Properties predicted by machine learning

When ordered Ba0.8Sr0.2F2 (I4/m) is calculated with ML-r2SCAN, the electronic permittivity is 2.25.

When Ca12Ge3Al (P4/mmm) is calculated with ML-r2SCAN, the plasma frequency is 1.82 eV.

We ran ML-r²SCAN+rVV10 on glassy Sn19Sb10Te71 (remark: a learned potential made the glass) and found that its formation energy is -0.01 eV/atom.

When the crystalline PtHf/a-Al2O3 interface, interfacial oxygen 2 nm⁻² is calculated with ML-r2SCAN (remark: a learned potential made the glass; this method failed a lab check), the effective work function is 3.90 eV.

When Fe (110) deposited on HfO2 (110) (polar orthorhombic hafnia structure) is calculated with ML-r²SCAN+rVV10 with HSE06 band edges, the electron barrier is 2.41 eV.

We ran ML-r²SCAN+rVV10 on amorphous Si10Ge90 (remark: a learned potential made the glass) and found that its Young's modulus is 82 GPa.

We ran ML-r²SCAN and HSE06 on Gd2S3 (Pnma) and found that its static dielectric constant is 18.2.

When glassy 52.9In2O3–34.7SnO2–9.1Al2O3–3.3Ga2O3 (mol%) is calculated with ML-r²SCAN+rVV10 (remark: a learned potential made the glass), the formation energy is -1.93 eV/atom.